Estimates, from a fitted model

The room-temperature ML-estimated band gap for AgSb0.08Bi0.92I4 is approximately 1.43 eV. Inset: Cs0.79Rb0.21SnI3; ML-estimated band gap = 0.8 eV. It is well established that the ML-estimated band gap of Sn0.2Ca0.8S is 2.62 electronvolts.